* Ag2Ba2O3 (space group C2/m): ML-r²SCAN cohesive energy 4.24 eV/atom